Estimated by a model fitted to DFT

[ML-predicted r2SCAN+rVV10] Pnma CoB(001) on Fm-3m CeO2(111) (remark: this method failed a lab check: work of separation): work of separation (WoS) = 1.84 J/m2
[ML-predicted r2SCAN+rVV10] interface between scandium(0001) and alumina(100) (β-gallia type) (remark: this method failed a lab check: a work of adhesion's change between two substrates): interfacial cleavage energy = 1.42 J/m2